Learned estimates of DFT results for known or invented materials (not first-principles results)

ML-r2SCAN meta-GGA gives orthorhombic Al9Co2Cu5Ga6Mg6 [Pmma] a lowest principal unscreened plasma frequency of 2.9 eV.